A fitted model's guesses (not first-principles results)

Task: estimate the ML-r2SCAN+rVV10 result for Ca4Cr7RuS16 [No. 156] (at 300 K).
Answer: phonon thermal conductivity of the isotopically pure crystal 3.7 W/(m K)

Q: What does ML-r2SCAN meta-GGA give for LaY5Mg3O12 [No. 19] (at 300 K)?
A: The phonon thermal conductivity of the isotopically pure crystal is 2.87 W/(m K).